Machine-learning estimates, not calculations

- BAs, Ag_B-V_B pair [-1], zinc-blende: ML-estimated HSE06 migration barrier 3.76 eV
- HfO2 (space group Pca21), interstitial Re atoms with charge +3, polar orthorhombic: surrogate r2SCAN migration energy 2.86 eV
- zinc-blende ZnSe, interstitial P atoms, q = +1: ML-predicted r2SCAN activation energy for migration 0.72 eV
- WS2 (space group P63/mmc), +2 state of diffusing Cu interstitials, bulk 2H: surrogate r2SCAN kinetic barrier to long-range diffusion 0.68 eV
- orthorhombic YF3, Au interstitial [+1]: ML-predicted r2SCAN migration energy 1.18 eV
- TiO2, interstitial Mn atom with charge +2, rutile: ML-predicted HSE06 diffusion barrier 0.7 eV
- MgO, Sn_int with charge 0, rock-salt: estimated r2SCAN hopping barrier for long-range diffusion 0.63 eV
- 3C-SiC, substitutional Mn on the C sublattice diffusing with a C vacancy carrying total charge -1: surrogate HSE06 long-range migration barrier 4.84 eV
- Si, Y_Si + V_Si complex in charge state 0, diamond-cubic: ML-estimated HSE06 migration barrier 2.83 eV
- monoclinic ZrO2, interstitial Au in charge state +1: surrogate r2SCAN hopping barrier for long-range diffusion 2.48 eV
- CaF2 (space group Fm-3m), interstitial Zr, q = +4, fluorite-type: ML-predicted HSE06 long-range migration barrier 2.98 eV
- wurtzite AlN, mobile interstitial Co carrying total charge +3: surrogate r2SCAN migration barrier 2.66 eV
- TaN, Bi on Ta moving with a neighbouring V_Ta, WC-type: surrogate r2SCAN migration barrier 4.01 eV
- cuprite Cu2O, mobile interstitial Pt, q = +1: ML-r2SCAN migration barrier 0.78 eV
- Al2O3, interstitial Ru in charge state +4, corundum: ML-predicted r2SCAN migration barrier 4.78 eV
- SnO2 (space group P42/mnm), K migration by the interstitial mechanism, rutile, charge +1: ML-estimated HSE06 diffusion barrier 0.32 eV